Estimates from a network trained on simulations for real and hypothetical materials (not first-principles results):

Ni10Ag3Ir5Pd18 in P-3m1 by ML-r2SCAN meta-GGA -> reflectivity at the dip 62.7 %
Y₅PdIn₂ in Pbam by ML-r2SCAN meta-GGA -> reflectivity at the dip 36.4 %